Surrogate-model predictions

Q: What does ML-estimated r2SCAN+rVV10 give for the Ge(100)/CoAl₂O₄(100) interface?
A: The work of separation per unit area is 1.66 J m-2.

Task: estimate the ML-estimated r2SCAN+rVV10 result for C2/c SnNb2O6(100) on R-3 CaPtF6(01-12).
Answer: work of separation per unit area 0.25 J m-2

Q: What does ML-estimated r2SCAN+rVV10 give for the WN(101̄2)/BiCuS₂(001) interface (remark: this method failed a lab check: work of separation)?
A: The work of separation per unit area is 2.67 J m-2.

Q: What does ML-estimated r2SCAN+rVV10 give for I4/mmm ZrH2(112) on Pnma BaBr2(100) (remark: this method failed a lab check: work of separation)?
A: The work of separation per unit area is 0.74 J m-2.